1. PbZrO3/KTaO3, coherently strained to (001)-oriented PrScO3: an ML model of a dielectric-dependent hybrid+SOC (remark: this method failed a lab check) E_c(KTaO3) - E_c(PbZrO3) -0.58 eV
2. SeOSr2(100) surface [P21, no. 4]: ML-r²SCAN+rVV10 ionisation energy 4.01 eV
3. non-crystalline W0.48Nb0.31Sn0.13Zn0.08O2.56: ML-r2SCAN (remark: a learned potential made the glass) static k value 12.7
4. PoTeSe [Pmn21], at 300 K: ML-r²SCAN+rVV10 lattice thermal conductivity κ_pure of isotopically pure material 1.63 W/m-K